Predictions of a model fitted to DFT for materials that may not exist (not simulated directly)

CoNiGa₂ (P4/mmm, no. 123) | ML-r2SCAN | permittivity at 633 nm (ε1) 2.6
FeSr₂Ru (P4/mmm, no. 123) | ML-r2SCAN | permittivity at 633 nm (ε1) -0.5
Ru₃PtAl₄ (R-3m, no. 166) | ML-r2SCAN | permittivity at 633 nm (ε1) 4.0
Th₂Ir₆C (Fm-3m, no. 225) | ML-r2SCAN | permittivity at 633 nm (ε1) 10.1
Sc₂ZnNi₂Pd₇ (Cmmm, no. 65) | ML-r2SCAN | permittivity at 633 nm (ε1) 0.2
Co₂PtGe (I-4m2, no. 119) | ML-r2SCAN | permittivity at 633 nm (ε1) -1.1
Mg₈NiZn₂ (C2/m, no. 12) | ML-r2SCAN | permittivity at 633 nm (ε1) -24.7
BaYCa₂Ge₂ (P-3m1, no. 164) | ML-r2SCAN | permittivity at 633 nm (ε1) 8.2
BaCaY₂As₂ (P-3m1, no. 164) | ML-r2SCAN | permittivity at 633 nm (ε1) 4.5
Mg₇Ga₅Ge (Imm2, no. 44) | ML-r2SCAN | permittivity at 633 nm (ε1) -28.5
MgMnPt₂Sr (P4/mmm, no. 123) | ML-r2SCAN | permittivity at 633 nm (ε1) -1.5
Sc4AuAl12 (Im-3m) | ML-r2SCAN | permittivity at 633 nm (ε1) -2.4
BaYGa (P4/nmm, no. 129) | ML-r2SCAN+rVV10 | permittivity at 633 nm (ε1) 4.8
SrPd₃Ga₄ (I-4m2, no. 119) | ML-r2SCAN | permittivity at 633 nm (ε1) -12.7
Mg3Pd2Ga4 (C2/m) | ML-r2SCAN | permittivity at 633 nm (ε1) -9.3
TiMoSi (Fddd, no. 70) | ML-r2SCAN | permittivity at 633 nm (ε1) 4.3
Sr₂Y₃Sc₁₃Ir₄ (P-4m2, no. 115) | ML-r2SCAN | permittivity at 633 nm (ε1) -1.2
CuAu8Zn2 (C2/m) | ML-r2SCAN | permittivity at 633 nm (ε1) -14.1
Ti₂OsIr (P4/mmm, no. 123) | ML-r2SCAN | permittivity at 633 nm (ε1) 17.5
Ba₁₂Nb₂Ni₉Ag₄ (P4/mmm, no. 123) | ML-r2SCAN | permittivity at 633 nm (ε1) 0.0
Sr2Mg4GaSn3 (P-4m2) | ML-r2SCAN | permittivity at 633 nm (ε1) 10.4
MgNbFeIr (F-43m, no. 216) | ML-r2SCAN | permittivity at 633 nm (ε1) 7.0
Hf₂Zn (R3m, no. 160) | ML-r2SCAN | permittivity at 633 nm (ε1) 4.5
Ni₇SnSb₂As₂ (I4/mmm, no. 139) | ML-r2SCAN | permittivity at 633 nm (ε1) -11.6
Ba₂NiRh₃Ga₄ (Imm2, no. 44) | ML-r2SCAN | permittivity at 633 nm (ε1) -5.3
Pd₃CuAl₄ (R3, no. 146) | ML-r2SCAN | permittivity at 633 nm (ε1) 1.6
ordered Sr₀.₅Ca₀.₅Cu₂ (Immm, no. 71) | ML-r2SCAN | permittivity at 633 nm (ε1) -6.0
LaMg₁₂ (I4/mmm, no. 139) | ML-r2SCAN | permittivity at 633 nm (ε1) -25.1
YInGa3 (I-4m2) | ML-r2SCAN | permittivity at 633 nm (ε1) -4.9
Nb₁₂Al₆V₂Ni₁₅Pd (Pmmm, no. 47) | ML-r2SCAN | permittivity at 633 nm (ε1) -0.4
CoRhGe₄ (R-3m, no. 166) | ML-r2SCAN | permittivity at 633 nm (ε1) -1.3
ZrTa₄S₈ (P6₃/mmc, no. 194) | ML-r2SCAN | permittivity at 633 nm (ε1) 10.3